Estimated by a model fitted to DFT

1. orthorhombic PdGe(101)/tetragonal BaMoO4(101) stack: estimated r²SCAN+rVV10 (remark: this method failed a lab check: work of separation) work per unit area to separate the interface into two free surfaces 0.5 J/m²
2. Fm-3m LaTe(100) on Pm-3m ScPt3(100): estimated r²SCAN+rVV10 work per unit area to separate the interface into two free surfaces 2.7 J/m²
3. trigonal Ta2C(10-10)/NaCl-type InTe(111) stack: estimated r²SCAN+rVV10 work per unit area to separate the interface into two free surfaces 2.5 J/m²
4. hexagonal close-packed Os(10-11)/hexagonal TaSi2(0001) stack: estimated r²SCAN+rVV10 work per unit area to separate the interface into two free surfaces 5.78 J/m²
5. antifluorite Rh2P(100)/tetragonal CrO2(100) stack: estimated r²SCAN+rVV10 work per unit area to separate the interface into two free surfaces 2.41 J/m²
6. hexagonal AlB2(0001)/trigonal BaSb2O6(10-11) stack: estimated r²SCAN+rVV10 (remark: this method failed a lab check: work of separation) work per unit area to separate the interface into two free surfaces 2.12 J/m²
7. ReO3-type ScF3(110)/hexagonal PbI2(0001) stack: estimated r²SCAN+rVV10 work per unit area to separate the interface into two free surfaces 0.17 J/m²
8. cubic TiC(100)/rhombohedral SbI3(0001) stack: estimated r²SCAN+rVV10 (remark: this method failed a lab check: work of separation) work per unit area to separate the interface into two free surfaces 0.4 J/m²
9. P63/mmc Ti3AlC2(0001) on Pm-3m SrTiO3(100): estimated r²SCAN+rVV10 (remark: this method failed a lab check: work of separation) work per unit area to separate the interface into two free surfaces 3.19 J/m²
10. P63/mcm Hf5Ge3(10-11) on R-3m KSmS2(10-14): estimated r²SCAN+rVV10 (remark: this method failed a lab check: work of separation) work per unit area to separate the interface into two free surfaces 1.49 J/m²
11. tetragonal BaSrTi2O6(110) [perovskite (100)]/orthorhombic SrSnO3(010) stack: estimated r²SCAN+rVV10 work per unit area to separate the interface into two free surfaces 2.98 J/m²
12. Fd-3m LaRu2(111) on C2/m Pt3Si(11-1): estimated r²SCAN+rVV10 work per unit area to separate the interface into two free surfaces 3.59 J/m²
13. P63/mmc NbSe2(0001) on I41/amd YSi2(001): estimated r²SCAN+rVV10 work per unit area to separate the interface into two free surfaces 0.64 J/m²
14. P63/mcm Sc5Ge3(10-10) on I-42d ZnSnAs2(110): estimated r²SCAN+rVV10 (remark: this method failed a lab check: work of separation) work per unit area to separate the interface into two free surfaces 2.16 J/m²
15. MAX-phase Ti2GaN(0001)/cubic MgPd(110) stack: estimated r²SCAN+rVV10 work per unit area to separate the interface into two free surfaces 3.72 J/m²
16. hexagonal WS2(0001)/trigonal BaMg2Sb2(0001) stack: estimated r²SCAN+rVV10 work per unit area to separate the interface into two free surfaces 0.39 J/m²
17. film of Al(001) on Zr-terminated ZrB2(0001) (aluminium diboride type): estimated r²SCAN+rVV10 (remark: this method has passed no lab check, and failed one on pairs that react) reversible work per unit area to separate the interface into two free surfaces 3.94 J/m²
18. P63/mmc Co(0001) on Pm-3m LaCd(111): estimated r²SCAN+rVV10 work per unit area to separate the interface into two free surfaces 2.75 J/m²
19. cubic RuAl(110)/tetragonal GeO2(100) stack: estimated r²SCAN+rVV10 (remark: this method failed a lab check: work of separation) work per unit area to separate the interface into two free surfaces 2.85 J/m²
20. Fm-3m ZrN(100) on Cc Ga2Se3(010): estimated r²SCAN+rVV10 (remark: this method failed a lab check: work of separation) work per unit area to separate the interface into two free surfaces 1.36 J/m²
21. orthorhombic V3B4(001)/hexagonal InGaO3(11-20) stack: estimated r²SCAN+rVV10 (remark: this method failed a lab check: work of separation) work per unit area to separate the interface into two free surfaces 2.97 J/m²
22. trigonal CaZn2P2(0001)/orthorhombic Ag3PSe4(010) stack: estimated r²SCAN+rVV10 work per unit area to separate the interface into two free surfaces 0.77 J/m²
23. cubic Sc3InN(100)/rutile-type RuO2(101) stack: estimated r²SCAN+rVV10 work per unit area to separate the interface into two free surfaces 4.6 J/m²
24. film of CuPd(110) on LaPO4(001) (monazite type): estimated r²SCAN+rVV10 (remark: this method failed a lab check: a work of adhesion's change between two substrates) reversible work per unit area to separate the interface into two free surfaces 0.89 J/m²